Estimates, from a fitted model

# ML-estimated characteristic Debye temperature [K]; ML-estimated volume per atom [Å³]; ML-estimated formation energy [eV atom⁻¹]; ML-estimated compression modulus [GPa]
Eu2CsAs2 158, 35, -1.2, 26.9
CaBe2Sb2 320, 22, -0.43, 57
BiPdV 178, 19.8, -0.21, 91
Pd3Zn2B 291, 13.0, -0.47, 163
CrPt3La 218, 18.1, -0.78, 149
Ta0.96Zr0.04 261, 18.3, -0.02, 198
Fe0.4Rh1.6 430, 13.5, -0.05, 238
Mn2YbP2 331, 18.2, -1.0, 73
GdLu2Ga8 255, 19.0, -0.57, 77
Fe2O7V2 494, 11.5, -2.1, 141
ScCeSe4 249, 24, -1.7, 67
TmGe2O2 306, 16.0, -2.1, 95
barium gallate (BaGa2O4) 356, 15.5, -2.6, 82
NbCaAs 289, 21, -0.9, 78
FeSe0.4815S0.4815 (space group P4/nmm) 226, 18.2, -0.46, 34.4
Ga0.1Al0.9BMo 658, 11.6, -0.44, 232
Mn3Si2S6 287, 19.9, -0.9, 42.8
Tl2S3 142, 26, -0.24, 23.9
ZnSeTe 229, 24, -0.42, 54
SnW2Ru (space group Fm-3m) 310, 15.9, 0.04, 236
CoP1.2As1.8 478, 16.0, -0.32, 138
PrCaCl (space group P-62m) 218, 31, -1.5, 34.1
Pb0.35Sn0.35In0.3Te0.9Se0.1 169, 32, -0.37, 35.1
CoGeAs 393, 15.1, -0.21, 129